Estimates, from a fitted model

# ML-estimated volume per atom V₀ [Å^3]; ML-estimated enthalpy of formation ΔH_f [eV per atom]
AgNdO$_{12}$Sb$_4$ | 13.06 -1.84
calcium oxide CaO$_2$ | 12.15 -2.26
Br$_6$IYb | 35.3 -1.00
Ba$_2$Ca$_{0.94}$Sr$_{0.06}$WO$_6$ | 14.84 -3.06
intermetallic SrAu$_{1.5}$Ga$_{0.5}$ | 23.8 -0.64
BNa$_3$Se$_3$ (space group C2/c) | 24.2 -0.93
AgAs$_3$F$_2$Fe$_3$H$_4$O$_{12}$ | 11.44 -1.45
Br$_3$Cd$_6$O$_2$ | 23.3 -0.90
Mg$_2$S$_{14}$Sb$_3$Y$_3$ (space group R-3m) | 22.8 -1.21
As$_2$Fe$_2$O$_{10}$PtRb$_2$ | 15.18 -1.61
cesium barium tin selenide Cs$_4$BaSn$_3$Se$_9$ (space group R3) | 35.8 -1.11
Ba$_5$Cd$_2$OSb$_5$ | 32.9 -1.18
GeLa$_2$O$_8$Tb$_2$ | 14.60 -3.47
FeMg4 | 19.92 0.06
GeN$_3$O$_6$Rb (space group P2$_1$/c) | 14.25 -0.72
CsSeO3 | 20.4 -1.38
LiGdS2 | 20.9 -2.07
intermetallic Y$_{0.03}$Gd$_{0.97}$Fe$_2$ | 16.78 -0.11
holmium nickel nitride HoNiN$_2$ | 11.44 -0.97
C$_2$CoF$_5$MnN$_3$ | 14.14 -1.28
intermetallic Ir$_6$Eu$_5$Sn$_9$ | 22.6 -0.68
iron gadolinium ruthenium oxide Fe$_2$GdRuO$_6$ | 11.19 -2.06
As$_4$Ga$_3$NaNb$_2$O$_{20}$ | 13.71 -2.00
GePSe | 24.2 -0.27
NaFeH$_4$CO$_2$ (space group P2$_1$/c) | 9.89 -0.83
samarium iron oxide Sm$_3$FeO | 21.9 -1.21
Al$_3$C$_9$O$_9$Te$_2$ | 18.20 -1.06
Pb$_2$Pd$_2$Pr$_2$Rh$_5$Yb | 18.87 -0.65
ClHMo | 14.04 -0.53
thulium nickel oxide TmNiO | 13.70 -2.10
Cd$_3$GdRbS$_3$Se$_2$ | 26.9 -1.27
Br$_2$Cd$_3$Te$_2$ | 31.4 -0.72